{"compound": "orthorhombic Ti2InY2", "space_group": "No. 65", "method": "ML-r²SCAN", "highest plasma frequency [eV]": 2.81}
{"compound": "Hf2Ta3C4", "space_group": "P63/mmc", "method": "ML-r²SCAN", "interband ε2 (1.5 eV)": 23.8}
{"compound": "ZrTe3(001)/CaGeN2(110) Schottky contact", "method": "ML-r2SCAN+rVV10 with HSE06 band edges", "remark": "this method failed a lab check", "hole barrier [eV]": 0.69}
{"compound": "R-3c AlF3(0001) on Pm-3m CsPbBr3(100)", "method": "ML-r2SCAN+rVV10", "shortest distance across [Å]": 2.44}